Within ML-r2SCAN, a-ZrO<sub>2</sub> with a largely disordered Au<sub>3</sub>Al metal gate, with 2 O/nm² at the interface (remark: a learned potential made the glass) is found to have an unrelaxed work of separation of 3.2 J/m2.
Within ML-r2SCAN, a-Al<sub>2</sub>O<sub>3</sub> with a hafnium monosilicide metal gate (remark: a learned potential made the glass) is found to have an unrelaxed work of separation of 2.0 J/m2.
a-ZrO<sub>2</sub> with a Zr<sub>3</sub>Pd metal gate, with 7 O/nm² at the interface was studied in ML-r2SCAN (remark: a learned potential made the glass), where its unrelaxed work of separation equals 3.7 J/m2.
Within ML-r2SCAN, a-SiO<sub>2</sub> with an YPt metal gate (remark: a learned potential made the glass) is found to have an unrelaxed work of separation of 1.8 J/m2.
a-Al<sub>2</sub>O<sub>3</sub> with a Ta<sub>3</sub>Fe metal gate was studied in ML-r2SCAN (remark: a learned potential made the glass), where its unrelaxed work of separation equals 3.0 J/m2.
Within ML-r2SCAN, a-HfO<sub>2</sub> with a Ba<sub>3</sub>Ir metal gate, with 2 O/nm² at the interface (remark: a learned potential made the glass) is found to have an unrelaxed work of separation of 2.4 J/m2.
a-SiO<sub>2</sub> with a crystalline RuTa metal gate was studied in ML-r2SCAN (remark: a learned potential made the glass), where its unrelaxed work of separation equals 2.2 J/m2.
Within ML-r2SCAN, crystalline Ru3Al on amorphous HfO2 (remark: a learned potential made the glass) is found to have an unrelaxed work of separation of 1.8 J/m2.
Within ML-r2SCAN, a-SiO<sub>2</sub> with an aluminum antimonide metal gate (remark: a learned potential made the glass) is found to have an unrelaxed work of separation of 0.8 J/m2.
Within ML-r2SCAN, a-ZrO<sub>2</sub> with a Sb<sub>3</sub>Sc metal gate (remark: a learned potential made the glass) is found to have an unrelaxed work of separation of 1.7 J/m2.
Within ML-r2SCAN, a-HfSiO<sub>4</sub> with a PbTc metal gate (remark: a learned potential made the glass) is found to have an unrelaxed work of separation of 0.2 J/m2.
Within ML-r2SCAN, Sc3Sn on amorphous Al2O3 (remark: a learned potential made the glass) is found to have an unrelaxed work of separation of 3.1 J/m2.
a-ZrO<sub>2</sub> with an Au<sub>3</sub>Ag metal gate was studied in ML-r2SCAN (remark: a learned potential made the glass), where its unrelaxed work of separation equals 0.6 J/m2.
Within ML-r2SCAN, a-ZrO<sub>2</sub> with a BaMo metal gate (remark: a learned potential made the glass) is found to have an unrelaxed work of separation of 2.7 J/m2.
Within ML-r2SCAN, a-ZrO<sub>2</sub> with a Cr<sub>3</sub>Nb metal gate (remark: a learned potential made the glass) is found to have an unrelaxed work of separation of 3.3 J/m2.
Within ML-r2SCAN, a-HfO<sub>2</sub> with a crystalline NbYN<sub>2</sub> metal gate (remark: a learned potential made the glass) is found to have an unrelaxed work of separation of 2.4 J/m2.
a-ZrO<sub>2</sub> with a crystalline Hf<sub>3</sub>TiC<sub>4</sub> metal gate was studied in ML-r2SCAN (remark: a learned potential made the glass), where its unrelaxed work of separation equals 2.1 J/m2.
a-Al<sub>2</sub>O<sub>3</sub> with a Nb<sub>3</sub>Sc metal gate, with 2 O/nm² at the interface was studied in ML-r2SCAN (remark: a learned potential made the glass), where its unrelaxed work of separation equals 3.4 J/m2.
Within ML-r2SCAN, crystalline Pt3Ru on amorphous HfO2 with 4.5 O/nm² between them (remark: a learned potential made the glass) is found to have an unrelaxed work of separation of 2.0 J/m2.
a-SiO<sub>2</sub> with a crystalline Hf<sub>3</sub>NbC<sub>4</sub> metal gate was studied in ML-r2SCAN (remark: a learned potential made the glass), where its unrelaxed work of separation equals 1.0 J/m2.
Within ML-r2SCAN, a-Al<sub>2</sub>O<sub>3</sub> with a crystalline Ir<sub>3</sub>Ni metal gate (remark: a learned potential made the glass) is found to have an unrelaxed work of separation of 1.3 J/m2.
a-Al<sub>2</sub>O<sub>3</sub> with a SrRu metal gate was studied in ML-r2SCAN (remark: a learned potential made the glass), where its unrelaxed work of separation equals 2.0 J/m2.
Ru3Zr on amorphous HfSiO4 with 7 O/nm² between them was studied in ML-r2SCAN (remark: a learned potential made the glass), where its unrelaxed work of separation equals 2.2 J/m2.
crystalline V3ZrN4 on amorphous HfO2 with 7 O/nm² between them was studied in ML-r2SCAN (remark: a learned potential made the glass), where its unrelaxed work of separation equals 3.8 J/m2.